Surrogate-model predictions

Calculations on P4/mmm BaNb4O6 (100) grown on C2/m gallium oxide (100) with surrogate r2SCAN+rVV10 (remark: this method failed a lab check: work of separation) yield an interfacial work of separation of 2.5 J m-2.
Calculations on I-4 BAsO4(100) on I41/a SrAu2O4(112) with surrogate r2SCAN+rVV10 yield an interfacial work of separation of 1.2 J m-2.
With surrogate r2SCAN+rVV10, we obtain for P63/mmc Hf(0001) on P6/mmm SrAg5(10-10) an interfacial work of separation of 2.6 J m-2.
With surrogate r2SCAN+rVV10, we obtain for Pm-3m TbMg (100) grown on I4/mmm Sr2ZnN2 (001) (remark: this method failed a lab check: work of separation) an interfacial work of separation of 2.2 J m-2.
Calculations on R-3m Ti8C5 (01-12) grown on F-43m aluminum antimonide (110) with surrogate r2SCAN+rVV10 (remark: this method failed a lab check: work of separation) yield an interfacial work of separation of 1.8 J m-2.
With surrogate r2SCAN+rVV10, we obtain for Fm-3m aluminum (110) grown on Pnna GeAsSe (001) (remark: this method failed a lab check: work of separation) an interfacial work of separation of 0.5 J m-2.
With surrogate r2SCAN+rVV10, we obtain for C2/m SrBi2O4 (100) grown on Immm RbO (011) an interfacial work of separation of 0.2 J m-2.
Calculations on Pm-3m TbMg (110) grown on I-42m NiSi3P4 (102) with surrogate r2SCAN+rVV10 (remark: this method failed a lab check: work of separation) yield an interfacial work of separation of 2.5 J m-2.
Calculations on P6_3/mmc sodium phosphide (0001) grown on F-43m boron nitride (110) with surrogate r2SCAN+rVV10 yield an interfacial work of separation of 0.7 J m-2.
Calculations on P6_3/mmc ZrNi3 (10-11) grown on P2_1/m molybdenum ditelluride (001) with surrogate r2SCAN+rVV10 yield an interfacial work of separation of 2 J m-2.
With surrogate r2SCAN+rVV10, we obtain for P6_3/mmc SrCuAs (10-10) grown on Fddd BaAu2P4 (001) an interfacial work of separation of 1.1 J m-2.
With surrogate r2SCAN+rVV10, we obtain for P-3m1 CaZn2P2 (10-11) grown on Pm-3m potassium magnesium fluoride (100) an interfacial work of separation of 0.7 J m-2.